Estimates for ideal, clean interfaces

Formula, Theory, Remark, Work of separation [J m⁻²]
P-421c Pd4Se(100) on P3121 BaZnO2(0001), surrogate r²SCAN+rVV10, this method failed a lab check: work of separation, 1.4
Cu₃NbSe₄(110) [P-43m] grown on SrTiO₃(110) [Pm-3m], surrogate r²SCAN+rVV10, -, 0.8
P63/mmc Ta2GaC(0001) on Pmmn Cu3Ge(001), surrogate r²SCAN+rVV10, -, 4.1
WN(0001) [P-6m2] grown on SiSe₂(010) [Ibam], surrogate r²SCAN+rVV10, this method failed a lab check: work of separation, 1.7
ZrSi(010) [Cmcm] grown on Sr₃BiN(110) [Pm-3m], surrogate r²SCAN+rVV10, this method failed a lab check: work of separation, 0.8
Ru(10-11) [P6₃/mmc] grown on MgCu₂(111) [Fd-3m], surrogate r²SCAN+rVV10, -, 4.1
PbTi₃O₇(100) [P2₁/m] grown on RbAgO(110) [I4/mmm], surrogate r²SCAN+rVV10, -, 0.8
Cr₅B₃(101) [I4/mcm] grown on LiBr(110) [Fm-3m], surrogate r²SCAN+rVV10, this method failed a lab check: work of separation, 0.8